Estimated by a model fitted to DFT

## zinc-blende indium phosphide, complex of Mn at an interstitial site and a Be substitutional on In (Mn_i–Be_In)
surrogate HSE06 hybrid DFT results
remark: shallow levels aren't counted
(0/+) defect level above the top of the valence band: 0.85 eV

## wurtzite zinc oxide, Sc interstitial migration, charge state +3
surrogate r2SCAN meta-GGA results
migration barrier: 1.19 eV

## alpha-Al2O3 [R-3c], Ta on Al's site next to interstitial Li
surrogate HSE06 hybrid DFT results
binding energy (Ta_Al^- + Li_i^- -> (Ta_Al–Li_i)^2-, energy released on pairing): 2.24 eV

## monoclinic hafnia, complex of Cr at an interstitial site and a C substitutional on O (Cr_i–C_O)
estimated HSE06 hybrid DFT results
binding energy (neutral pair from neutral constituents, energy released on pairing): 3.36 eV